Machine-learning estimates, not calculations

- La2Sn2O7 (100) deposited on CaZnF4 (001): ML-r2SCAN+rVV10 work of separation 0.98 J m-2
- Pm (0001) deposited on HfN (100): ML-r2SCAN+rVV10 work of separation 2.14 J m-2